Surrogate-model predictions

Crystal & Method & Remark & Ideal work of separation [J/m²] \\
\hline
TiAl(101) bonded to Sr-terminated SrSnO3(010) (orthorhombic perovskite structure) & surrogate r²SCAN+rVV10 & this method failed a lab check: a work of adhesion's change between two substrates & 1.27 \\
cubic PtIn2(110)/orthorhombic AlTaO4(010) stack & surrogate r²SCAN+rVV10 & this method failed a lab check: work of separation & 0.87 \\
hexagonal MoSe2(0001)/trigonal Ge2Sb2Te5(0001) stack & surrogate r²SCAN+rVV10 & - & 0.28 \\
tetragonal Ti5Si4(101)/cubic Mo3Al2C(100) stack & surrogate r²SCAN+rVV10 & - & 4.82 \\
Y(0001) bonded to ThO2(110) (fluorite structure) & surrogate r²SCAN+rVV10 & this method failed a lab check: a work of adhesion's change between two substrates & 1.61 \\
hexagonal La10Si8O3(10-10)/tetragonal ZnF2(101) stack & surrogate r²SCAN+rVV10 & this method failed a lab check: work of separation & 1.39 \\
cubic Mo(100)/hexagonal Os(10-10) stack & surrogate r²SCAN+rVV10 & - & 5.83 \\
rhombohedral KTbS2(0001)/orthorhombic La2TiO5(001) stack & surrogate r²SCAN+rVV10 & - & 0.83 \\
Pm-3m TiRu(111) on R-3c IrF3(01-12) & surrogate r²SCAN+rVV10 & this method failed a lab check: work of separation & 2.98 \\
monoclinic NbTe2(20-1)/monoclinic LaNbO4(22-1) stack & surrogate r²SCAN+rVV10 & this method failed a lab check: work of separation & 0.45 \\
trigonal IrGe4(0001)/trigonal SrZn2P2(0001) stack & surrogate r²SCAN+rVV10 & this method failed a lab check: work of separation & 1.22 \\
orthorhombic ZrSi2(001)/monoclinic NbTe2(10-1) stack & surrogate r²SCAN+rVV10 & - & 1.16 \\